Machine-learning estimates, not calculations

- Pd4S (110) [P-421c] deposited on NaBr (100) [Fm-3m]: surrogate r2SCAN+rVV10 (remark: this method failed a lab check: work of separation) interfacial work of separation 0.72 J/m²
- Hf (10-11) [P63/mmc] deposited on Sc2O2S (0001) [P63/mmc]: surrogate r2SCAN+rVV10 (remark: this method failed a lab check: work of separation) interfacial work of separation 2.08 J/m²
- LiGa (111) [Fd-3m] deposited on VP (10-10) [P63/mmc]: surrogate r2SCAN+rVV10 interfacial work of separation 1.24 J/m²
- Se (10-10) [P3121] deposited on TiS2 (0001) [P-3m1]: surrogate r2SCAN+rVV10 interfacial work of separation 0.28 J/m²
- Im-3m Li(100) on P63/mmc PtSb(10-10): surrogate r2SCAN+rVV10 interfacial work of separation 2.19 J/m²
- Pmmn Cu3Sn(021) on P6/mmm LaCu2(10-11): surrogate r2SCAN+rVV10 interfacial work of separation 2.38 J/m²
- InTe (111) [Fm-3m] deposited on GaSb (111)B [F-43m]: surrogate r2SCAN+rVV10 (remark: this method failed a lab check: work of separation) interfacial work of separation 0.87 J/m²
- Nb4N5 (100) [I4/m] deposited on Al (100) [Fm-3m]: surrogate r2SCAN+rVV10 interfacial work of separation 1.95 J/m²
- In (110) [I4/mmm] deposited on NaI (110) [Fm-3m]: surrogate r2SCAN+rVV10 (remark: this method failed a lab check: work of separation) interfacial work of separation 0.26 J/m²
- R-3m PdCoO2(01-15) on P-3m1 MgI2(0001): surrogate r2SCAN+rVV10 (remark: this method failed a lab check: work of separation) interfacial work of separation 0.71 J/m²
- IrO2 (110) [P42/mnm] deposited on MgTe2 (100) [Pa-3]: surrogate r2SCAN+rVV10 (remark: this method failed a lab check: work of separation) interfacial work of separation 1.33 J/m²
- Ag (001)/wolframite-structured MgWO4 (−111): surrogate r2SCAN+rVV10 (remark: this method failed a lab check: a work of adhesion's change between two substrates) interfacial work of separation 0.58 J/m²
- CuAl2 (101) [I4/mcm] deposited on CaI2 (0001) [P-3m1]: surrogate r2SCAN+rVV10 (remark: this method failed a lab check: work of separation) interfacial work of separation 0.2 J/m²
- Pt3Sn (111)/CrB-structured TaB (111): surrogate r2SCAN+rVV10 (remark: this method has passed no lab check, and failed one on pairs that react) interfacial work of separation 3.9 J/m²
- Ti3O (0001) [P-31c] deposited on ZrSe2 (0001) [P-3m1]: surrogate r2SCAN+rVV10 (remark: this method failed a lab check: work of separation) interfacial work of separation 2.32 J/m²
- Pnnm CuSe2(101) on Im-3m Ir3Ge7(100): surrogate r2SCAN+rVV10 interfacial work of separation 1.1 J/m²